Surrogate-model predictions for possibly hypothetical materials (not calculations)

According to ML-r2SCAN+rVV10, monolayer PtTe2 on a 1T-TaS2 electrode has an ideal work of separation (unrelaxed) of 0.3 J/m2.

According to ML-r2SCAN+rVV10, MgHfGe3O9 (space group P-1) has a modulus of rigidity (G) of 105 GPa.

According to ML-r2SCAN+rVV10, ScAlSe3 (space group Pnma) has an E_form of -1.5 eV/atom.

According to ML-r2SCAN meta-GGA, non-crystalline ZrMgOx (Zr:Mg = 87:13) (remark: a learned potential made the glass) has a static dielectric constant of 23.

At the ML-r2SCAN meta-GGA level, an Au3Zn contact to AlN (10-10) shows an interfacial energy per unit area (γ_int) of 1.6 J/m2.

According to ML-r2SCAN meta-GGA, Tb4Mg3Sc6Cu10As2 (space group P4/mbm) has an E_form of -0.4 eV/atom.

At the ML-r2SCAN with HSE06 band edges level, a VRh3 contact to F-terminated diamond (001) (remark: this method failed a lab check) shows an n-type SBH of 1.1 eV.

At the ML-HSE06+SOC level, Ga0.0625In0.9375As/In0.5Al0.4375Ga0.0625As, pseudomorphic on In0.125Al0.875Sb(001) (remark: this method failed a lab check) shows a CBM of In0.5Al0.4375Ga0.0625As relative to In0.9375Ga0.0625As of 0.5 eV.

At the ML-r2SCAN meta-GGA level, CsRbHoTlBi3 (space group Iba2) (remark: without LO-TO splitting) shows a highest Γ-point phonon frequency of 149 cm⁻¹.

At the ML-HSE06+SOC level, Mg0.375Hg0.625Se/Cd0.625Zn0.375Te, pseudomorphic on Zn0.5Cd0.5Te(110) (remark: this method failed a lab check) shows a VBM of Hg0.625Mg0.375Se relative to Zn0.375Cd0.625Te of -0.5 eV.

At the ML-r2SCAN with HSE06's shift level, amorphous Nb47Lu30La23 oxide (remark: a learned potential made the glass; this method failed a lab check) shows an estimated Eg (Tauc) of 4.5 eV.

According to ML-r2SCAN meta-GGA, non-crystalline ZrTeSiOx (Zr:Te:Si = 46:43:11) (remark: a learned potential made the glass) has a static dielectric constant of 17.